Estimates for ideal, clean interfaces

compound, theory, remark, W_sep [J/m2]
Pnma SrTa₂O₆(100) deposited on Pnma YScO₃(001), surrogate r2SCAN+rVV10, -, 2.67
Pa-3 CuS2(110) on Pm-3m ZrRu(100), surrogate r2SCAN+rVV10, -, 5.29
P6₃/mmc Ru(101̄1) deposited on R3̄c IrF₃(011̄2), surrogate r2SCAN+rVV10, this method failed a lab check: work of separation, 2.03
R-3m RbTmO2(0001) on Pbca PdSe2(001), surrogate r2SCAN+rVV10, -, 0.45
I4̄2d CuGaS₂(110) deposited on R3̄m Bi₂Te₃(0001), surrogate r2SCAN+rVV10, -, 0.28
Fm3̄m Al(110) deposited on P4/mmm CoPt(001), surrogate r2SCAN+rVV10, -, 4.97
P6₃/mmc C(0001) deposited on P6₃/mmc Os(101̄1), surrogate r2SCAN+rVV10, -, 0.64
R-3m La2GeI2(0001) on F-43m GaAs(111)A, surrogate r2SCAN+rVV10, -, 0.22
interface between Cu(001) and NbSi₂(0001), surrogate r2SCAN+rVV10, "this method has passed no lab check, and failed one on pairs that react", 3.57
interface between Al₃Sc(111) and Ta₂O₅(100), surrogate r2SCAN+rVV10, this method failed a lab check: a work of adhesion's change between two substrates, 1.32
Pm3̄m YbIn(111) deposited on P3̄c1 Mg₄Nb₂O₉(0001), surrogate r2SCAN+rVV10, this method failed a lab check: work of separation, 1.84
P6/mmm SrAg₅(0001) deposited on Cmcm LaRh(001), surrogate r2SCAN+rVV10, -, 1.86
P6₃/mmc Ti₂InN(0001) deposited on I4/mcm Mo₅Si₃(101), surrogate r2SCAN+rVV10, -, 4.44
P213 RhSi(111) on R-3m La2GeI2(0001), surrogate r2SCAN+rVV10, this method failed a lab check: work of separation, 0.67
Immm Nb₃B₄(001) deposited on P4̄m2 CdZnTe₂(100) [zincblende (110)], surrogate r2SCAN+rVV10, this method failed a lab check: work of separation, 1.95
Fd-3m ZnAl2O4(110) on Fm-3m KF(100), surrogate r2SCAN+rVV10, -, 0.63
Fm3̄m PtIn₂(111) deposited on Fm3̄m Ca(100), surrogate r2SCAN+rVV10, -, 1.86
Pnma Ni₃B(010) deposited on R3̄m YOF(0001), surrogate r2SCAN+rVV10, this method failed a lab check: work of separation, 0.85
P2₁3 PtAl(100) deposited on P3̄m1 CaZn₂P₂(0001), surrogate r2SCAN+rVV10, this method failed a lab check: work of separation, 1.62
Im3̄m Na(110) deposited on P4/nmm PrOCl(001), surrogate r2SCAN+rVV10, this method failed a lab check: work of separation, 0.24
Fd3̄m LaNi₂(100) deposited on R3̄c Ni₃C(112̄3), surrogate r2SCAN+rVV10, -, 3.8
Pm3̄m YB₆(110) deposited on Pa3̄ RuSe₂(100), surrogate r2SCAN+rVV10, this method failed a lab check: work of separation, 1.83
P6̄m2 MoC(101̄1) deposited on Pnma Ni₂Ge(100), surrogate r2SCAN+rVV10, -, 3.92
Pm-3m HfRu(110) on Fd-3m ZnAl2O4(110), surrogate r2SCAN+rVV10, this method failed a lab check: work of separation, 2.34